Estimates, from a fitted model

Columns: ML-estimated band gap [electron volts]; ML-estimated T_m [K]; ML-estimated highest phonon frequency [cm⁻¹]; ML-estimated Debye characteristic temperature [K]
triclinic In1.75Fe0.25Te5O13 (P-1, triclinic): 2.91, 1064, 808, 277
CsCrTe2: 0.80, 1190, 221, 176
Cd3Hg6As3BrO12: 2.58, 982, 769, 194
Sc0.05In0.95N: 1.26, 1682, 613, 391
Eu4Mn4S3: 1.02, 1568, 254, 250
Li2.85Co0.15P: 1.43, 1228, 477, 557
CoAgPS4: 2.06, 1000, 579, 246
BaZrS1.14Se1.86: 1.44, 1689, 347, 241
SrNd0.8Tm0.2CuSe3: 1.93, 1498, 201, 230
BaDy0.2Ho0.8AgS3: 2.48, 1610, 285, 252
MnCe2IrO6: 0.69, 1756, 619, 347
GeH5CI1.18Br1.82N2: 2.35, 504, 2845, 165
Ca2Bi1.5B0.5Se3O2: 1.40, 1218, 1011, 201
Cd4Yb0.05Ge0.95S6Co0.005: 2.49, 1318, 380, 225
KAl0.24Ga0.76O2: 4.96, 1588, 797, 407
Ba3Si4Te2S9: 3.15, 1187, 628, 218